Properties predicted by machine learning for known or invented materials (not first-principles results)

We ran ML-HSE06 on a sodium-on-calcium substitution in monoclinic Ca5BaTe6 (C2/m, monoclinic) (remark: further charges may be stable) and found that its (-/0) acceptor level above the valence band is 0.06 eV.
We ran ML-DD-RSH-CAM on Y on S's site in Y2ZnS4 (Pnma) (remark: further charges may be stable) and found that its (-/0) acceptor level above the valence band is 3.58 eV.